Estimates from a network trained on simulations for materials that may not exist

[ML-DFT-r2SCAN] Y4Ta2Al6Fe5Ge3 in Pmm2: −ε1/ε2 at 633 nm = 0.00
[ML-DFT-r2SCAN] Tm5HfV3N6 in No. 2: −ε1/ε2 at 633 nm = 0.02